The numbers that follow are not calculations or measurements: all are machine-learned estimates of what the specified method would give. Some random noise has been added.

Going by estimated HSE06, the association energy (energy released on pairing, with all species neutral) for a complex of Ti on the Si sublattice and Cr occupying one Si site at nearest-neighbour separation in silicon should be 1.5 eV.
The estimated r2SCAN value of the impurity-modified work of separation for a layer of Pb(111) on a substrate of NbB(010) (CrB structure) with 10.4 atoms of C per square nanometre sandwiched between them (remark: not checked against measurements) is 0.36 J/m².
If estimated r2SCAN+rVV10 is used for Ga(010) bonded to rock salt-type NaF(001) with H impurities at 1.1e15 cm⁻² in between (remark: this method failed a lab check: a work of adhesion's change between two substrates), the resulting impurity-modified work of separation is 0.48 J/m2.
The estimated HSE06 data give the cumulative binding energy for a cluster of one Bi and three Te substituted next to a vacancy in Ge (Fd-3m) (remark: all defects neutral) as 8.4 eV.
For reference, the estimated r2SCAN+rVV10 relaxed work of separation (impurity left on the energetically preferred surface) for Sn(100) in contact with rock salt-type NbC(001) across an interface containing F impurities at 4.5e14 cm⁻² (remark: this method has passed no lab check, and failed one on pairs that react) is about 0.6 J/m2.
The short answer is that the estimated HSE06 pair binding energy (energy of the isolated neutral defects minus that of the neutral pair) for a defect pair in zinc-blende CdTe with an extra Mn atom between lattice sites next to S substituting for Te is 0.7 eV.
Question: For the Re-on-Si substitution next to the Sn_Si substitutional defect in SiGe, what is the pairing energy (isolated neutral defects minus neutral pair, positive if bound) in estimated HSE06? Answer: 0.2 eV.
The estimated r2SCAN+rVV10 result for the work of adhesion (energy per area to part the interface into relaxed surfaces, leaving the impurity where the energy is lower) of TiN(001)/MgO(110) (rock salt structure) with F at an areal density of 5.4 nm^-2 between film and substrate (remark: this method failed a lab check: a work of adhesion's change between two substrates) is 1.8 J/m2.
For a pair of adjacent defects in SiGe (F-43m) comprising Cu at a site normally held by Ge and the Li_Ge substitutional defect, we find the estimated HSE06 neutral-state binding energy to be 0.51 eV.
Next is an extra Cr atom between lattice sites immediately neighbouring one vanadium atom in an interstitial position in wurtzite ZnO (remark: all defects neutral), where estimated HSE06 puts the pair binding energy at 2.3 eV.
Question: For a defect pair in zinc-blende GaSb with interstitial Fe next to substitutional Cr on the Ga site, what is the pair stabilization energy (energy saved by combining two neutral defects into a neutral complex) in estimated HSE06? Answer: about 2.3 eV.
Note that the estimated r2SCAN segregation energy (negative when the best interface site is more stable than a site inside the semiconductor) for an interstitial Fe atom where Sr (fcc) meets Si(001) (remark: an idealized interface) is about -1.4 eV.
Turning to an interface between amorphous Lu2O3 and Ge(001) containing the Ga-on-Ge substitution (remark: an idealized interface; a learned potential made the glass), the estimated r2SCAN solute segregation energy (energy with the dopant at its preferred interface site less that with it in the semiconductor) amounts to about -0.30 eV.
The interface segregation energy that estimated r2SCAN assigns to P substituting for Si in the interfacial region of Ni2Ga3/Si(001) (remark: an idealized interface) is -0.61 eV.
